## GaAs (001)–ReSi interface
ML-DFT-r2SCAN results
interface energy: 1.70 J/m²